Please note that all values here are machine-learned estimates of the indicated method's results, not actual calculations or measurements. Some random noise has been added.

Result for Cu(111)/tugarinovite-type MoO2(-101) with O impurities at 9.9e14 cm⁻² between film and substrate (remark: this method has passed no lab check, and failed one on pairs that react), surrogate r2SCAN+rVV10 level, film-substrate work of separation (including relaxation, with the impurity remaining on the surface where it is more stable): 2.50 J/m².
Next is Cu(111)/rock salt-type ZrN(110) with O at a dose of 6.8e14 cm^-2 between film and substrate (remark: not checked against measurements), where surrogate r2SCAN puts the relaxed separation work (lower of the values for leaving the impurity on the film or on the substrate) at 0.34 J/m².
Here the relaxed work of adhesion for the Cu(001)/V-ended 211 MAX-type V2AlC(0001) interface after the addition of 0.38 ML of Cl (remark: this method has passed no lab check, and failed one on pairs that react) is given by surrogate r2SCAN+rVV10 as 0.6 J/m2.
Surrogate r2SCAN+rVV10 puts the work of separation for the Pt(111)/SiO2(001) (α-cristobalite structure) interface with a sheet density of 8.3e14 P atoms per cm² (remark: this method failed a lab check: a work of adhesion's change between two substrates) at 1.9 J/m².
